Rough figures, taken from calculations and perturbed at random.

In the case of vacancy-assisted diffusion of substitutional indium on gallium sites in gallium(III) nitride (GaN) (-3 charge state), the upper bound on the migration barrier (in all three dimensions) from approximate r2SCAN meta-GGA is 2.27 eV.
The table lists the approximate HSE06 hybrid DFT partition energy (inside Si0.75Ge0.25 less inside Si) for O_i at the Si0.75Ge0.25/Si(110) heterointerface (1.19×10¹⁴ per cm²) (remark: the alloy is an ordered stand-in) as -0.07 eV.
Checked the approximate HSE06 hybrid DFT binding energy (positive if they attract) (between neutral defects) for S on P's site next to Se on P's site in zinc-blende InP (F-43m) and got -0.22 eV.
The approximate HSE06 hybrid DFT number for the migration barrier (in all three dimensions) of interstitial nickel (Ni(i)) diffusion in aluminium oxide (Al2O3) (R-3c, corundum, neutral) is about 2.3 eV.
